| formula | symmetry | functional | g(EF) [per eV per atom] |
|---|---|---|---|
| monoclinic YGe3Te8Pd24Pt8 | No. 12 | ML-DFT (r2SCAN) | 0.44 |
| orthorhombic ZrTa2Cu3 | No. 71 | ML-DFT (r2SCAN) | 0.67 |